Estimated by a model fitted to DFT

| compound | symmetry | system | functional | remark | result |
|---|---|---|---|---|---|
| α-Al2O3 | - | nearest-neighbor pair of an extra, interstitial H atom and a Br atom occupying an O site | ML-estimated HSE06 | - | neutral binding energy 3.84 eV |
| HfO2 | Pca21 | one Co atom in an interstitial position paired with an empty O lattice site at nearest-neighbour distance | ML-predicted HSE06 | shallow levels aren't counted | ε(+1/0) referenced to the valence band edge 4.45 eV |
| Si-I | - | 1NN complex of N at an interstitial site with one Ni atom in an interstitial position | ML-HSE06 | - | association energy for N_i(+1) + Ni_i(0) → N_i–Ni_i(+1) 0.76 eV |
| wurtzite AlN | - | nearest-neighbor pair of an extra, interstitial lithium atom and substitutional lithium on the aluminum sublattice | ML-HSE06 | - | equilibrium binding energy at the valence band's top 0.37 eV |
| β-Ga2O3 | - | single Ge atom replacing Ga directly beside Cu at an interstitial site | ML-estimated HSE06 | shallow levels aren't counted | transition level above valence band (+2/0) 3.64 eV |
| bixbyite In2O3 | Ia-3 | complex of one P atom in place of a host O atom and Ga at a site normally held by O at nearest-neighbour separation | ML-estimated HSE06 | - | binding energy, neutral complex from neutral partners 2 eV |
| beta-Si3N4 | P63/m | C_N-Sn_Si complex | estimated HSE06 | shallow levels aren't counted | +1/0 level, VBM-referenced 1.29 eV |
| zinc-blende BAs | - | diffusing N interstitials in charge state 0 | ML-estimated r2SCAN | - | migration barrier 1.56 eV |
| 4H-SiC | - | K_i defect next to one Cu atom in an interstitial position | ML-predicted HSE06 | - | fixed-charge binding energy for Cu_i(+1) + K_i(+1) → Cu_i–K_i(+2) -0.15 eV |
| wurtzite GaN | - | Y in place of one Ga atom next to a N_i interstitial | surrogate HSE06 | - | binding energy of the pair in charge state +1 0.03 eV |
| HfZrO4 | Pc | Ga on Hf's site next to Ge on Hf's site, an ordered alloy | ML-estimated HSE06 | shallow levels aren't counted | CBM-referenced depth of ε(-3/-5) 0.03 eV |
| bulk hexagonal BN | - | complex of Mg at a B site and Sn replacing a B atom | ML-HSE06 | - | binding energy in the neutral charge state 3.18 eV |
| Ge | Fd-3m | W atom at an interstitial site with charge +3, diamond-cubic | estimated r2SCAN | - | hopping barrier for long-range diffusion 1.26 eV |
| α-quartz SiO2 | - | N on O's site next to a vacancy of Si | ML-HSE06 | - | binding energy of the +1 complex 4.84 eV |